Learned estimates of DFT results for known or invented materials (not simulated directly):

With ML-r2SCAN+rVV10, we obtain for CoAl(110) on HfSi(111) (FeB structure) (remark: this method failed a lab check) a W_sep of 3.30 J m⁻².

Calculations on CuAlSe₂ (101) on MgTi₂O₅ (001) with ML-r2SCAN+rVV10 with HSE06 band edges yield a VBM of the film relative to the substrate of 2.77 eV.

With an ML model of the study of a defect (r2SCAN+rVV10, against HSE06's band edges), we obtain for the hydrogen interstitial in NaLiSnTe₂ (Pnma, No. 62) (remark: further charges may be stable) a defect formation energy at mid-gap under the most favorable growth conditions of 1.58 eV.

With ML-r2SCAN meta-GGA, we obtain for Ca₃Cd₂Sb₄ (Pbcm, No. 57) a bulk modulus K of 41.9 GPa.